Surrogate-model predictions

ML-HSE06 predicts that a complex of a Sb atom occupying a Cu site and W on the Cu site in cuprite Cu2O has a binding energy associated with Sb_Cu(+2) + W_Cu(+1) → Sb_Cu–W_Cu(+3) of -0.93 eV.
ML-HSE06 gives In on Si's site next to interstitial Mn in silicon a binding energy of the neutral pair of 1.54 eV.
ML-estimated HSE06 gives Sc on the Si sublattice adjacent to Na at an interstitial site in 4H-SiC a charge-neutral pair binding energy of 3.47 eV.
surrogate HSE06 predicts that the C_Al substitutional defect with P substituting for Al as its nearest neighbour in wurtzite AlN has a binding energy with the Fermi level at mid-gap of -0.18 eV.
estimated HSE06 gives Mg on Ga's site next to Te on O's site in InGaZnO4 in P2/m (an ordered alloy) a reaction energy gain for Mg_Ga(-1) + Te_O(+4) → Mg_Ga–Te_O(+3) of 2.26 eV.
estimated HSE06 predicts that the 1NN complex of the Y_Ga substitutional defect with an interstitial C atom in 3C-GaP has a charge-neutral pair binding energy of 0.45 eV.
surrogate HSE06 gives Nb on Si's site next to interstitial N in β-Si3N4 a binding energy (positive if they attract) (Nb_Si(+1) + N_i(+1) → Nb_Si–N_i(+2)) of -0.36 eV.
estimated HSE06 predicts that Ga on Ti's site next to Nb on Sr's site in antiferrodistortive SrTiO3 has a binding energy (positive if they attract) (Ga_Ti(-1) + Nb_Sr(+1) → Ga_Ti–Nb_Sr(0)) of 0.08 eV.